Estimates for ideal, clean interfaces

Ce (111) on a Sn-terminated Zr2SnC (0001) substrate by estimated r2SCAN+rVV10 (remark: this method has passed no lab check, and failed one on pairs that react) => work of separation 2.8 J/m²
ζ-Fe2N-type W2C (010)/hexagonal Ta5N6 (0001) interface by estimated r2SCAN+rVV10 => work of separation 3.32 J/m²